# Properties predicted by machine learning (not simulated directly)

ML-r2SCAN+rVV10 run on Ba2Sr6In3Ag3Se18 (#194) finished: m_h* = 1.66 mₑ
ML-r2SCAN run on K4TiPu3O12 (#229) finished: m_h* = 2.18 mₑ
ML-r2SCAN+rVV10 run on K2MnS2 (Ibam) finished: m_h* = 8.2 mₑ
ML-r2SCAN run on PdCrCaO6 (#102) finished: m_h* = 3.5 mₑ